Properties predicted by machine learning for real and hypothetical materials (not first-principles results):

[ML-r²SCAN] monoclinic Co3In5Zn12Ac2 (Pm): wavelength of the dip in R(λ) = 559 nm
[ML-r²SCAN] orthorhombic Pd4Ni (Immm): wavelength of the dip in R(λ) = 466 nm
[ML-r²SCAN] tetragonal Pt2VAl (P4/mmm): wavelength of the dip in R(λ) = 588 nm
[ML-r²SCAN] Sr4Ti2In3Mo3Rh (Pm-3m): wavelength of the dip in R(λ) = 494 nm
[ML-r²SCAN] tetragonal Bi4NiCr (I4/mcm): wavelength of the dip in R(λ) = 484 nm
[ML-r²SCAN] tetragonal PtRh2Zr (P4/mmm): wavelength of the dip in R(λ) = 617 nm
[ML-r²SCAN] orthorhombic CuSrKGeSi2 (Fmmm): wavelength of the dip in R(λ) = 563 nm
[ML-r²SCAN] orthorhombic ScFe5Hf2 (Pbam): wavelength of the dip in R(λ) = 468 nm
[ML-r²SCAN] rhombohedral Co4GeCSb (R-3): wavelength of the dip in R(λ) = 449 nm
[ML-r²SCAN] orthorhombic SnCuSb2 (Pmn21): wavelength of the dip in R(λ) = 531 nm
[ML-r²SCAN] hexagonal ZnAu3Mg5 (P63/mcm): wavelength of the dip in R(λ) = 572 nm
[ML-r²SCAN] Li6Mg6Zr2CoGe (I4/m): wavelength of the dip in R(λ) = 518 nm
[ML-r²SCAN] hexagonal ScY5 (P-62m): wavelength of the dip in R(λ) = 709 nm
[ML-r²SCAN] hexagonal Zn4IrRhGe2 (P-6m2): wavelength of the dip in R(λ) = 606 nm
[ML-r²SCAN] hexagonal Fe27In10Zn2Al3Sb18 (P6/mmm): wavelength of the dip in R(λ) = 496 nm
[ML-r²SCAN] cubic InAgFeZr (F-43m): wavelength of the dip in R(λ) = 564 nm
[ML-r²SCAN] orthorhombic Ga3NiLa2 (Fmmm): wavelength of the dip in R(λ) = 579 nm
[ML-r²SCAN] hexagonal Fe2Ir3Ca (P6/mmm): wavelength of the dip in R(λ) = 606 nm
[ML-r²SCAN] tetragonal InAuBa6 (I4/mmm): wavelength of the dip in R(λ) = 443 nm
[ML-r²SCAN] ZnAu3 (Pm-3m): wavelength of the dip in R(λ) = 485 nm
[ML-r²SCAN] Nb2Ni2Bi (P4/mbm): wavelength of the dip in R(λ) = 503 nm
[ML-r²SCAN] orthorhombic Hf5Si3 (Pnma): wavelength of the dip in R(λ) = 529 nm
[ML-r²SCAN] Sc6RhAl5 (Cmmm): wavelength of the dip in R(λ) = 431 nm
[ML-r²SCAN] Ti3Fe3Co3SnMo2 (R3m): wavelength of the dip in R(λ) = 549 nm
[ML-r²SCAN] Ru5PdGa6 (Immm): wavelength of the dip in R(λ) = 688 nm
[ML-r²SCAN] triclinic Zn11Sc3Ba2Cs6F45 (P-1): wavelength of the dip in R(λ) = 589 nm
[ML-r²SCAN] tetragonal Zn2Ca6P (P42/mmc): wavelength of the dip in R(λ) = 454 nm
[ML-r²SCAN] monoclinic IrSnO4 (Pm): wavelength of the dip in R(λ) = 593 nm
[ML-r²SCAN] monoclinic Ga2Ti2N (C2/m): wavelength of the dip in R(λ) = 530 nm
[ML-r²SCAN] hexagonal ScSr5 (P-62m): wavelength of the dip in R(λ) = 518 nm
[ML-r²SCAN] orthorhombic ordered Rb0.25Na0.75Hg (Pmma): wavelength of the dip in R(λ) = 465 nm
[ML-r²SCAN] hexagonal AuAl4Ti2Zr9 (P63/mmc): wavelength of the dip in R(λ) = 527 nm